| compound | space group | theory | spin-splitting energy ΔE (CB) [meV] |
|---|---|---|---|
| C18H26K2As2O4Cr4 | #2 | ML-r2SCAN+SOC | 0 |
| silver(I) disulfate | #12 | ML-r2SCAN+SOC | 0 |
| Pb7H12N2O3 | P-1 | ML-r2SCAN+SOC | 0 |
| Ca2IClF2 | #99 | ML-r2SCAN+SOC | 0 |
| AgTaF6 | C2/m | ML-r2SCAN+SOC | 0 |
| K2Bi2O2SeS | #99 | ML-r2SCAN+SOC | 1 |
| RbCuTc2O8 | #147 | ML-r2SCAN+SOC | 0 |
| CaHf(AsO4)2 | C2/m | ML-r2SCAN+SOC | 0 |
| Hg3Ta2(TeO4)F10 | Fdd2 | ML-r2SCAN+SOC | 2 |
| CdYInBr6 | #163 | ML-r2SCAN+SOC | 0 |
| NaTl2In3I6 | #12 | ML-r2SCAN+SOC | 0 |
| caesium bromate | #160 | ML-r2SCAN+SOC | 12 |
| CsTiO7 | #19 | ML-r2SCAN+SOC | 0 |
| Nb5H9C10N2 | #9 | ML-r2SCAN+SOC | 0 |
| SrCa2SnTe4 | #8 | ML-r2SCAN+SOC | 77 |
| C10Cl21I2N3 | #4 | ML-r2SCAN+SOC | 1 |
| K2CaMg(PO4)2 | #14 | ML-r2SCAN+SOC | 0 |
| TaIrZn | #216 | ML-r2SCAN+SOC | 1 |
| C18Cl16B2O8N4 | P-1 | ML-r2SCAN+SOC | 0 |
| K2PbP4O12 | #82 | ML-r2SCAN+SOC | 96 |
| SbCoO3 | #148 | ML-r2SCAN+SOC | 0 |
| Sr2InNbO6 | #201 | ML-r2SCAN+SOC | 0 |
| C2H2F3NO | #19 | ML-r2SCAN+SOC | 0 |
| RaSrS2 | #166 | ML-r2SCAN+SOC | 0 |